According to ML-r²SCAN, Ba6CuN9Re6Y2 (Cmcm, orthorhombic) has a log moment slope with log volume of 2.02.
At the ML-r2SCAN+rVV10 level, AgH6LiO4Ti6 (P2_1/c, monoclinic) shows an elastic constant (C33) of 189 GPa.